SmSeF [P4/nmm, no. 129], at 300 K
functional: ML-r²SCAN
isotopically pure lattice thermal conductivity: 4.8 W/(m K)

Zn$_{2}$CrSbN$_{4}$ [P2/m, no. 10], Cr and Sb on each other's sites, charge: 0
functional: ML-r²SCAN
energy to exchange two nearby atoms: -0.12 eV

Mo$_{2}$ZnC [P6$_{3}$/mmc, no. 194]
functional: ML-r²SCAN
mean linear thermal expansion at 300 K: 7.9 ppm/K

NaH$_{2}$PO$_{4}$·H$_{2}$O [Pna2$_{1}$, no. 33], substitutional fluorine on the oxygen site, in the growth that favours it most
functional: ML-r2SCAN with HSE06 band edges
remark: further charges may be stable
formation energy with Fermi level in mid gap: 1.12 eV

Zr$_{3}$Co$_{8}$Zn [R3m, no. 160], (01-18) face
functional: ML-r²SCAN
work function: 4.04 eV

UNiSn$_{2}$ [Cmcm, no. 63], (010) face
functional: ML-r²SCAN
work function: 4.48 eV

Ir on F-terminated diamond(001)
functional: ML-r2SCAN with HSE06 band edges
remark: this method failed a lab check
electron barrier: 2.26 eV

ZnMoO4 [Cmcm], (011) surface, from the bulk band edges
functional: ML-r2SCAN+U
ionization energy: 8.33 eV

ordered W$_{0.875}$Mo$_{0.125}$S$_{2}$ [P-6m2, no. 187]
functional: ML-HSE06, on the structure from r2SCAN+rVV10
electronic permittivity in HSE06: 10.4

cubic AlP(110) with a fcc Al(111) overlayer
functional: ML-r2SCAN+rVV10
remark: this method failed a lab check
work of separation: 0.99 J/m²

Ra$_{2}$Mn$_{3}$Sb$_{2}$O$_{2}$ [I4/mmm, no. 139], neutral vacancy on the manganese sublattice, Mn-rich
functional: ML-r²SCAN
formation energy: 0.79 eV

monolayer GaTe on ZrSiS
functional: ML-r2SCAN+rVV10 with HSE06 band edges
remark: this method failed a lab check
electron barrier: 1.21 eV

Ca2YZn2Cu18 [P-1], neutral Cu vacancy, Cu-rich
functional: ML-r²SCAN
formation energy: 0.83 eV

BaVZr$_{2}$O$_{7}$ [Cmcm, no. 63], at 300 K
functional: ML-r2SCAN+U
isotopically pure lattice thermal conductivity: 4.5 W/(m K)

Y$_{5}$Pd$_{4}$Ge$_{6}$ [Pna2$_{1}$, no. 33]
functional: ML-r²SCAN
plasma frequency: 2.09 eV

BaSe$_{2}$O$_{5}$ [P-1, no. 2]
functional: ML-r²SCAN
remark: without LO-TO splitting
highest zone-center phonon: 883 cm⁻¹

ScRhRuAl [R-3m, no. 166]
functional: ML-r²SCAN
plasma frequency: 4.82 eV

Ca2Pr4Be2ZnB2O14 [P21]
functional: ML-DD-r2SCANH
remark: 4f levels left out
predicted band gap: 6.55 eV

La$_{6}$Ir$_{2}$Pt [P-31m, no. 162]
functional: ML-r²SCAN
phonon-limited resistivity at 300 K: 64 μΩ cm

trigonal CaMg$_{2}$Sb$_{2}$(0001) with a cubic NaBr(110) overlayer
functional: ML-r2SCAN+rVV10
remark: this method failed a lab check
work of separation: 0.51 J/m²

BaSnCuAl [R3m, no. 160]
functional: ML-r2SCAN+rVV10
plasma frequency: 3.27 eV

diamond(111) covered by ZrAl$_{3}$
functional: ML-r²SCAN
interface energy: 3.10 J/m²

La2IrSi2 [C2/m]
functional: ML-r²SCAN
bulk modulus: 82 GPa

chalcopyrite MgGeAs$_{2}$(001)/rhombohedral Ba$_{2}$BiSbO$_{6}$(01-12) heterojunction
functional: ML-r2SCAN+rVV10 with HSE06 band edges
valence offset (film less substrate): 0.86 eV